These calculated values have been blurred a little, so none is exact

With approximate hybrid DFT (HSE06), we obtain for carbon-site nitrogen complexed with silicon-site magnesium in 4H-SiC an ε(0/-) − Ev of 0.73 eV. With approximate hybrid DFT (HSE06), we obtain for hafnium-site silicon complexed with hafnium-site niobium in monoclinic HfO2 an ε(+/0) − Ev of 4.25 eV. Calculations on C on O's site next to Hf on Al's site in α-Al2O3 in R-3c with approximate hybrid DFT (HSE06) yield an Eb (positive means attraction) for (C(O)-Hf(Al))^{3+} from C(O)^{2+} + Hf(Al)^{+} of -0.55 eV.